amorphous Ta2O5–Nb2O5 (96 mol% Ta2O5, 4 mol% Nb2O5) / ML-r²SCAN (remark: a learned potential made the glass) / static dielectric constant 20
Cu2ZnIn2S5 (No. 20) / ML-r²SCAN / predicted band gap 0.6 eV